Surrogate-model predictions

{"compound": "rhombohedral RbTbS2(10-14) on top of rhombohedral RbTmO2(10-14)", "method": "surrogate r²SCAN+rVV10", "work of separation W_sep [J m⁻²]": 0.7}
{"compound": "Pm-3m TaIr3(100) on Pm-3m RbAu(110)", "method": "surrogate r²SCAN+rVV10", "remark": "this method failed a lab check: work of separation", "work of separation W_sep [J m⁻²]": 1.8}
{"compound": "cubic BaZrO3(100) on top of defect chalcopyrite ZnIn2Te4(100)", "method": "surrogate r²SCAN+rVV10", "work of separation W_sep [J m⁻²]": 0.4}
{"compound": "trigonal PtS2(0001) on top of trigonal Ge2As2Te5(0001)", "method": "surrogate r²SCAN+rVV10", "work of separation W_sep [J m⁻²]": 0.3}
{"compound": "Pm-3m YB6(110) on P-4m2 InGaP2(112) [zincblende (110)]", "method": "surrogate r²SCAN+rVV10", "remark": "this method failed a lab check: work of separation", "work of separation W_sep [J m⁻²]": 1.9}
{"compound": "Pnma PdSi(111) on C2/c LuNbO4(010)", "method": "surrogate r²SCAN+rVV10", "remark": "this method failed a lab check: work of separation", "work of separation W_sep [J m⁻²]": 0.8}
{"compound": "marcasite-type OsSb2(101) on top of trigonal Li2ZrF6(10-10)", "method": "surrogate r²SCAN+rVV10", "work of separation W_sep [J m⁻²]": 0.4}
{"compound": "cubic AlAs(111)A on top of trigonal CaZn2P2(0001)", "method": "surrogate r²SCAN+rVV10", "work of separation W_sep [J m⁻²]": 1.3}
{"compound": "hexagonal NiAs(10-11) on top of orthorhombic Sb2S3(100)", "method": "surrogate r²SCAN+rVV10", "remark": "this method failed a lab check: work of separation", "work of separation W_sep [J m⁻²]": 0.7}
{"compound": "fluorite-type PtIn2(110) on top of tetragonal Zr3GeO8(101)", "method": "surrogate r²SCAN+rVV10", "remark": "this method failed a lab check: work of separation", "work of separation W_sep [J m⁻²]": 1.3}
{"compound": "trigonal Sb2Te(0001) on top of orthorhombic ScGe(001)", "method": "surrogate r²SCAN+rVV10", "work of separation W_sep [J m⁻²]": 0.8}
{"compound": "Ca(001) on NiSi(210) (MnP structure)", "method": "surrogate r²SCAN+rVV10", "remark": "this method has passed no lab check, and failed one on pairs that react", "work of separation W_sep [J m⁻²]": 2.5}
{"compound": "Pm-3m TmAu(100) on Fm-3m BaSe(100)", "method": "surrogate r²SCAN+rVV10", "remark": "this method failed a lab check: work of separation", "work of separation W_sep [J m⁻²]": 0.9}
{"compound": "hexagonal Ru(0001) on top of CsCl-type SmRh(100)", "method": "surrogate r²SCAN+rVV10", "work of separation W_sep [J m⁻²]": 4.3}
{"compound": "rhombohedral RbTbS2(10-14) on top of orthorhombic As2O5(100)", "method": "surrogate r²SCAN+rVV10", "work of separation W_sep [J m⁻²]": 1.3}
{"compound": "P63/mmc Er(0001) on I41/amd MoB(001)", "method": "surrogate r²SCAN+rVV10", "work of separation W_sep [J m⁻²]": 3.8}
{"compound": "Os(0001) on TiAl-ended Ti3AlN(111) (antiperovskite structure)", "method": "surrogate r²SCAN+rVV10", "remark": "this method has passed no lab check, and failed one on pairs that react", "work of separation W_sep [J m⁻²]": 5.8}
{"compound": "cubic DyH2(110) on top of orthorhombic Pt2Ge3(100)", "method": "surrogate r²SCAN+rVV10", "work of separation W_sep [J m⁻²]": 2.1}
{"compound": "cubic CaS(100) on top of rhombohedral InSe(0001)", "method": "surrogate r²SCAN+rVV10", "work of separation W_sep [J m⁻²]": 0.3}
{"compound": "bcc Nb(110) on top of trigonal Co2AlSi2(01-11)", "method": "surrogate r²SCAN+rVV10", "work of separation W_sep [J m⁻²]": 3.8}
{"compound": "tetragonal SmSF(001) on top of hexagonal MoSe2(0001)", "method": "surrogate r²SCAN+rVV10", "work of separation W_sep [J m⁻²]": 0.3}
{"compound": "P63/mmc Lu(0001) on Pnma Ni2Si(001)", "method": "surrogate r²SCAN+rVV10", "work of separation W_sep [J m⁻²]": 4.1}
{"compound": "hexagonal Ti2AlC(0001) on top of monoclinic Pd5B2(100)", "method": "surrogate r²SCAN+rVV10", "work of separation W_sep [J m⁻²]": 4.5}
{"compound": "pyrochlore Bi2Ir2O7(110) on top of cubic TbHg(110)", "method": "surrogate r²SCAN+rVV10", "work of separation W_sep [J m⁻²]": 4.1}